According to ML-r2SCAN with spin–orbit coupling, ZnScInTe₃ (space group Cmcm, no. 63) has a valence spin splitting of 0.0 meV.

According to ML-r2SCAN with spin–orbit coupling, C₂₂H₂₈Br₂N₄Ni (space group P1̄, no. 2) has a valence spin splitting of 0.0 meV.

At the ML-r2SCAN with spin–orbit coupling level, Ca₆GeO₈ (space group Fm3̄m, no. 225) shows a valence spin splitting of 0.0 meV.

According to ML-r2SCAN with spin–orbit coupling, Sr₃BiGaO₆ (space group P2₁/c, no. 14) has a valence spin splitting of 0.0 meV.

At the ML-r2SCAN with spin–orbit coupling level, Cs6Rb3Mg5Be2H23 (space group P21212) shows a valence spin splitting of 0.1 meV.

According to ML-r2SCAN with spin–orbit coupling, Rb₂TlTaO₄ (space group Imm2, no. 44) has a valence spin splitting of 4.5 meV.

According to ML-r2SCAN with spin–orbit coupling, AgYW₂O₈ (space group C2/c, no. 15) has a valence spin splitting of 0.0 meV.

According to ML-r2SCAN with spin–orbit coupling, Li2CdPbSeS3 (space group Cm) has a valence spin splitting of 2.0 meV.